Estimates, from a fitted model

# ML-estimated shear modulus μ [GPa]; ML-estimated volume per atom [Å³ per atom]
Ga0.95Ir0.05P, 52 20.1
Sn2GaO, 25 21.1
VC0.56N0.44 (Fm-3m), 180 9.04
Li2C4N2O5, 16 10.90
HfAgI5, 7.2 37.4
BaAgTe, 21 32.5
Fe1.72O3Ti0.28, 73 10.50
CaY2 (P6_3/mmc), 17 36.2
ZrNiPd, 55 15.49
Nb6AlGeC4, 120 13.24
Na2NiF4, 32 11.99
Ti0.4W0.6C, 220 10.27
Gd2CaAl2O7 (I4/mmm), 110 11.04
Ti3Si0.4Ge0.6C2, 130 12.15
Nb0.85V0.15Ir, 120 15.41
Mg0.9Cd0.1TiNi2Sb2, 55 17.65
CaSn2, 23 29.1
Pb4Ti2Ta2O13, 54 13.29
Mn3Zn, 64 13.53
Zn0.74Fe0.18Mg0.06Ni0.02Al1.99O4, 100 9.56
Nb17Ge31, 120 16.26
Nb6AlSiC4, 130 13.07
Al0.792Y0.008Co6.32W0.88, 100 11.59
K2TiFeP3O12, 36 13.74